# Properties predicted by machine learning for known or invented materials (not simulated directly)

Crystal, Space group, Method, Drude plasma frequency [eV]
Y4Al13, C2/m, ML-r2SCAN, 3.5
CaZr2N3, "Immm, #71", ML-r2SCAN, 3.9